Surrogate-model predictions

{"formula": "anatase TiO2", "case": "Mg_Ti-Zr_Ti complex", "xc": "estimated HSE06", "remark": "shallow levels aren't counted", "thermodynamic +1/0 level above the valence band [eV]": 0.8}
{"formula": "rock-salt MgO", "case": "substitutional Al on the Mg sublattice next to O replacing a Mg atom", "xc": "ML-HSE06", "remark": "shallow levels aren't counted", "ε(+2/+1) referenced to the valence band edge [eV]": 2.4}
{"formula": "monoclinic HfO2", "sg": "P21/c", "case": "O_i defect and Ag occupying one Hf site side by side", "xc": "ML-predicted HSE06", "remark": "shallow levels aren't counted", "transition level above valence band (-2/-3) [eV]": 2.2}
{"formula": "ZnTe", "sg": "F-43m", "case": "Mn_i-Mn_i pair", "xc": "estimated HSE06", "remark": "shallow levels aren't counted", "transition level above valence band (+1/0) [eV]": 1.47}
{"formula": "wurtzite BeO", "case": "Si_Be-W_Be complex", "xc": "surrogate HSE06", "remark": "shallow levels aren't counted", "transition level above valence band (0/-1) [eV]": 7.5}
{"formula": "β-Si3N4", "case": "substitutional Na on the Si site in the first coordination shell of a single P atom replacing Si", "xc": "ML-estimated HSE06", "remark": "shallow levels aren't counted", "transition level above valence band (0/-1) [eV]": 1.64}
{"formula": "diamond", "case": "one H atom in an interstitial position and the K interstitial on neighbouring sites", "xc": "ML-HSE06", "remark": "shallow levels aren't counted", "E(+1/0) − E_VBM [eV]": 2.34}
{"formula": "wurtzite AlN", "case": "iron in place of one aluminum atom paired with oxygen replacing a nitrogen atom", "xc": "ML-estimated HSE06", "remark": "shallow levels aren't counted", "ε(0/-2) referenced to the valence band edge [eV]": 5.42}
{"formula": "HfZrO4", "sg": "Pc", "case": "nearest-neighbor pair of titanium on the hafnium site and germanium at a zirconium site, an ordered alloy", "xc": "ML-HSE06", "remark": "shallow levels aren't counted", "+1/0 level, VBM-referenced [eV]": 0.7}
{"formula": "rutile SnO2", "case": "complex of S at an O site and Sb on the Sn site", "xc": "ML-HSE06", "remark": "shallow levels aren't counted", "transition level above valence band (+7/+5) [eV]": 0.45}
{"formula": "silicon", "case": "Ag_Si substitution next to a copper atom at an interstitial site", "xc": "surrogate HSE06", "remark": "shallow levels aren't counted", "transition level above valence band (+1/0) [eV]": 0.41}
{"formula": "β-Ga2O3", "case": "niobium substituting for gallium beside substitutional iron on the gallium sublattice", "xc": "estimated HSE06", "remark": "shallow levels aren't counted", "thermodynamic charge transition level (+2/+1) from the valence band [eV]": 2.62}
{"formula": "zinc-blende GaP", "sg": "F-43m", "case": "complex of lanthanum on the gallium site and a missing phosphorus atom", "xc": "surrogate HSE06", "remark": "shallow levels aren't counted", "thermodynamic charge transition level (+1/-1) from the valence band [eV]": 1.13}
{"formula": "4H-SiC", "case": "complex of Zn substituting for C and the Al_Si substitutional defect at nearest-neighbour separation", "xc": "ML-predicted HSE06", "remark": "shallow levels aren't counted", "-2/-3 charge-state transition energy above the VBM [eV]": 2.83}
{"formula": "SiGe, ordered as zinc blende (the real alloy is random)", "case": "P replacing a Si atom beside substitutional Mn on the Si sublattice", "xc": "estimated HSE06", "remark": "shallow levels aren't counted", "thermodynamic charge transition level (+1/0) from the valence band [eV]": 0.3}
{"formula": "rhombohedral LaAlO3", "sg": "R-3c", "case": "nearest-neighbor pair of substitutional strontium on the lanthanum sublattice and substitutional gallium on the lanthanum sublattice", "xc": "surrogate HSE06", "remark": "shallow levels aren't counted", "transition level for +1/0 relative to the VBM [eV]": 0.37}
{"formula": "zinc-blende GaAs", "sg": "F-43m", "case": "In on Ga's site next to interstitial Ni", "xc": "surrogate HSE06", "remark": "shallow levels aren't counted", "location of ε(+1/0) above the valence band edge [eV]": 0.21}
{"formula": "θ-Al2O3", "case": "complex of a single C atom replacing O and the Mn interstitial at nearest-neighbour separation", "xc": "surrogate HSE06", "remark": "shallow levels aren't counted", "ε(+6/+5) above the valence band maximum [eV]": 0.37}
{"formula": "InGaZnO4", "sg": "P2/m", "case": "complex of Ti at a Ga site and a vacant O site, an ordered alloy", "xc": "surrogate HSE06", "remark": "shallow levels aren't counted", "(+3/+1) level measured from the valence band maximum [eV]": 2.3}
{"formula": "2H-MoS2", "case": "W occupying one Mo site and substitutional Cu on the Mo site on neighbouring sites", "xc": "ML-predicted HSE06", "remark": "shallow levels aren't counted", "transition level for 0/-1 relative to the VBM [eV]": 0.27}
{"formula": "rutile GeO2", "sg": "P42/mnm", "case": "1NN complex of the N_i defect with one F atom in place of a host O atom", "xc": "ML-estimated HSE06", "remark": "shallow levels aren't counted", "+3/+2 charge-state transition energy above the VBM [eV]": 0.64}
{"formula": "C-type Y2O3", "case": "Sr_Y substitution next to Zr in place of one Y atom", "xc": "ML-estimated HSE06", "remark": "shallow levels aren't counted", "transition level above valence band (0/-1) [eV]": 5.35}
{"formula": "alpha-quartz SiO2", "case": "Re on Si's site next to Sr on Si's site", "xc": "estimated HSE06", "remark": "shallow levels aren't counted", "ε(+2/+1) − E_V [eV]": 1.23}